{"formula": "(20-1) ScSe4Zr2 surface", "sg": "C2/m", "xc": "ML-r²SCAN", "electron work function [eV]": 3.91}
{"formula": "(10-10) Nd3SrTe4 surface", "sg": "P63mc", "xc": "ML-GGA-PBEsol", "electron work function [eV]": 3.18}